Estimated by a model fitted to DFT

At the ML-estimated HSE06 level, the nearest-neighbour configuration of the S-on-C substitution and the As-on-C substitution in 4H-SiC in P63mc (remark: shallow levels aren't counted) shows a E(+1/0) − E_VBM of 3.12 eV.

At the ML-estimated HSE06 level, a nearest-neighbor pair of La at a Ga site and substitutional Ca on the In sublattice in InGaZnO4 in P2/m (an ordered alloy) (remark: shallow levels aren't counted) shows a ε(+2/+1) − E_V of 0.04 eV.

At the ML-HSE06 level, As at a site normally held by O adjacent to the As_O substitutional defect in α-quartz SiO2 (remark: shallow levels aren't counted) shows a +3/+2 thermodynamic level (from VBM) of 0.09 eV.

At the ML-HSE06 level, In on Zr's site next to Ti on Zr's site in monoclinic ZrO2 in P21/c (remark: shallow levels aren't counted) shows a transition level for -1/-2 relative to the VBM of 3.98 eV.

At the ML-predicted HSE06 level, Si substituting for Al paired with the P-on-O substitution at nearest-neighbour distance in α-Al2O3 in R-3c (remark: shallow levels aren't counted) shows a 0/-2 charge-state transition energy above the VBM of 7.13 eV.

According to estimated HSE06, interstitial Cr next to interstitial O in germanium (remark: shallow levels aren't counted) has a thermodynamic +1/0 level above the valence band of 0.69 eV.

At the estimated HSE06 level, N replacing an O atom next to an extra, interstitial Na atom in bixbyite Y2O3 (remark: shallow levels aren't counted) shows a transition level above valence band (+5/+3) of 1.08 eV.

At the estimated HSE06 level, C on Be's site next to interstitial F in wurtzite BeO in P63mc (remark: shallow levels aren't counted) shows a transition level above valence band (+2/+1) of 0.15 eV.

According to ML-HSE06, a vacant O site adjacent to La occupying one Ti site in rutile TiO2 in P42/mnm (remark: shallow levels aren't counted) has a ε(+1/0) above the valence band maximum of 3.13 eV.

According to surrogate HSE06, Al on Sc's site next to interstitial C in bixbyite Sc2O3 (remark: shallow levels aren't counted) has a transition level above valence band (+4/+2) of 2.36 eV.

At the surrogate HSE06 level, one C atom in place of a host As atom paired with the Ta-on-B substitution at nearest-neighbour distance in zinc-blende BAs (remark: shallow levels aren't counted) shows a transition level above valence band (+1/0) of 1.1 eV.

According to ML-HSE06, substitutional Ag on the Zn site and a vacant Zn site on neighbouring sites in zinc-blende ZnTe (remark: shallow levels aren't counted) has a 0/-1 thermodynamic level (from VBM) of 0.36 eV.

At the estimated HSE06 level, Ga on Si's site next to interstitial Cl in Si2N2O in Cmc21 (remark: shallow levels aren't counted) shows a position of the +1/0 level above the VBM of 0.16 eV.

According to surrogate HSE06, oxygen in place of one nitrogen atom paired with a cobalt interstitial in bulk hexagonal BN (remark: shallow levels aren't counted) has a transition level above valence band (+1/0) of 3.41 eV.

At the estimated HSE06 level, a nearest-neighbor pair of silicon on the nitrogen site and barium substituting for silicon in β-Si3N4 (remark: shallow levels aren't counted) shows a location of ε(+3/+2) above the valence band edge of 1.29 eV.

According to surrogate HSE06, the Li_i defect directly beside a single O vacancy in monoclinic HfO2 (remark: shallow levels aren't counted) has a transition level above valence band (+3/+1) of 3.4 eV.